Neural-network predictions (not simulated directly).

compound & symmetry & method & interband contribution to ε2 at 3 eV \\
\hline
Cu3Pd4Sn & No. 123 & ML-r2SCAN & 9 \\
Ag4As4La3 & No. 47 & ML-r2SCAN & 15 \\
SrNiPdAs2 & I4/mmm & ML-r2SCAN & 8 \\
Hf2In3Pd2Ti & No. 38 & ML-r2SCAN & 14 \\
CaAg4As2 & R-3m & ML-r2SCAN & 14 \\
IrRuSnTe8 & No. 166 & ML-r2SCAN & 18 \\
CMn2TaW & No. 129 & ML-r2SCAN & 20 \\
Co8In3IrZr12 & No. 65 & ML-r2SCAN & 19 \\
Ca2Mg8Rh & No. 71 & ML-r2SCAN & 6.8 \\
Ge8Se3SnTe4 & No. 166 & ML-r2SCAN+rVV10 & 18 \\
Sr2PdP2 & C2/m & ML-r2SCAN & 8 \\
SrAu2In3 & Cmcm & ML-r2SCAN & 12 \\